Estimated by a model fitted to DFT

ML-r2SCAN+rVV10 gives Er(0001) covered by Nb6C5(11-1) a work per unit area to separate the interface into two free surfaces of 3.66 J/m².
ML-r2SCAN+rVV10 predicts that Ti6O(0001) covered by CuTe(001) has a work per unit area to separate the interface into two free surfaces of 2.27 J/m².
ML-r2SCAN+rVV10 predicts that MgF2(110) covered by Cr(110) (remark: this method failed a lab check: work of separation) has a work per unit area to separate the interface into two free surfaces of 0.78 J/m².
ML-r2SCAN+rVV10 predicts that TiSi2(001) (Cmcm) covered by NbAs2(001) has a work per unit area to separate the interface into two free surfaces of 2.73 J/m².